Estimates for ideal, clean interfaces

According to ML-estimated r2SCAN+rVV10, hexagonal Zr5Al3C(10-10)/AlB2-type YbSi2(10-11) has a work per unit area to separate the interface into two free surfaces of 2.08 J m-2.